* non-crystalline Y₂O₃-SiO₂-TiO₂ (37.8 mol% TiO₂ and 22 mol% Y₂O₃, balance SiO₂): ML-r2SCAN meta-GGA (remark: a learned potential made the glass) estimated band gap Eg including band-tail states 3.36 eV
* non-crystalline Ga₁₀S₂₃Sb₁₈Te₄₉: ML-HSE06 hybrid DFT (remark: a learned potential made the glass) estimated band gap excluding tail states 1.38 eV
* amorphous Y56Si44 oxynitride with 9% N: ML-HSE06 hybrid DFT (remark: a learned potential made the glass) estimated band gap Eg including band-tail states 4.90 eV
* non-crystalline Ge₂₃Se₇₁Si₆: ML-HSE06 hybrid DFT (remark: a learned potential made the glass) estimated band gap excluding tail states 2.41 eV
* non-crystalline Ga₆Ge₁₈Si₁₁Te₆₅: ML-r2SCAN+D3 (remark: a learned potential made the glass) estimated band gap excluding tail states 1.04 eV
* amorphous Al75As25 oxide: ML-r2SCAN meta-GGA (remark: a learned potential made the glass) estimated band gap Eg including band-tail states 3.76 eV
* non-crystalline Ge₂₂S₄₅Te₃₃: ML-HSE06 hybrid DFT (remark: a learned potential made the glass) estimated band gap excluding tail states 1.97 eV
* non-crystalline Ge₁₅S₂₄Te₆₁: ML-HSE06 hybrid DFT (remark: a learned potential made the glass) estimated band gap excluding tail states 1.51 eV
* non-crystalline As₉Ge₃₃Se₅₈: ML-HSE06 hybrid DFT (remark: a learned potential made the glass) estimated band gap excluding tail states 2.06 eV
* amorphous Ga74Al18Mg8 oxynitride with 33% N: ML-r2SCAN meta-GGA (remark: a learned potential made the glass) estimated band gap Eg including band-tail states 2.46 eV
* amorphous Si85Al10V5 oxide: ML-HSE06 hybrid DFT (remark: a learned potential made the glass) estimated band gap Eg including band-tail states 5.15 eV
* non-crystalline SiO₂-Ta₂O₅ (28.2 mol% Ta₂O₅, balance SiO₂): ML-HSE06 hybrid DFT (remark: a learned potential made the glass) estimated band gap Eg including band-tail states 5.14 eV
* non-crystalline Sb₂₀Se₃₁Te₄₉: ML-r2SCAN+D3 (remark: a learned potential made the glass) estimated band gap excluding tail states 0.92 eV
* non-crystalline Al₂O₃-GeO₂-Y₂O₃-La₂O₃ (40.5 mol% Al₂O₃, 12.7 mol% Y₂O₃ and 5.6 mol% La₂O₃, balance GeO₂): ML-r2SCAN meta-GGA (remark: a learned potential made the glass) estimated band gap Eg including band-tail states 4.00 eV
* non-crystalline As₄₇Ge₆S₁₈Se₂₉: ML-HSE06 hybrid DFT (remark: a learned potential made the glass) estimated band gap excluding tail states 2.19 eV
* non-crystalline Si₀.₉₇La₀.₀₃O₁.₉₈₅: ML-HSE06 hybrid DFT (remark: a learned potential made the glass) estimated band gap Eg including band-tail states 6.26 eV
* non-crystalline Ge₂₉Sb₂Se₆₃Si₂Te₄: ML-HSE06 hybrid DFT (remark: a learned potential made the glass) estimated band gap excluding tail states 2.18 eV
* amorphous As33Ga12Se55: ML-HSE06 hybrid DFT (remark: a learned potential made the glass) estimated band gap excluding tail states 2.08 eV
* non-crystalline Si₀.₇₃Ta₀.₂₇OxNy (N/(N+O) = 0.14): ML-r2SCAN meta-GGA (remark: a learned potential made the glass) estimated band gap Eg including band-tail states 2.81 eV
* amorphous As18S82: ML-HSE06 hybrid DFT (remark: a learned potential made the glass) estimated band gap excluding tail states 2.96 eV
* amorphous Te56Y33Al11 oxynitride with 20% N: ML-r2SCAN meta-GGA (remark: a learned potential made the glass) estimated band gap Eg including band-tail states 2.36 eV
* non-crystalline As₃₆Ge₇Se₁₃Te₄₄: ML-r2SCAN+D3 (remark: a learned potential made the glass) estimated band gap excluding tail states 1.14 eV
* non-crystalline Al₂O₃-TiO₂ (49.3 mol% Al₂O₃, balance TiO₂): ML-r2SCAN meta-GGA (remark: a learned potential made the glass) estimated band gap Eg including band-tail states 3.10 eV
* non-crystalline Si₀.₇₃Ta₀.₂₇OxNy (N/(N+O) = 0.4): ML-r2SCAN meta-GGA (remark: a learned potential made the glass) estimated band gap Eg including band-tail states 2.33 eV